ML estimates for known or invented materials.

formula  space group  case  functional  remark  result
Al₃Cu₂NiSc₂Y  No. 38  -  ML-r²SCAN  -  incompressibility 101 GPa
BaAl2Ge2O8  C2/c  Sb on Ge's site  ML-HSE06  further charges may be stable  transition level ε(−/0) measured from the VBM 4.13 eV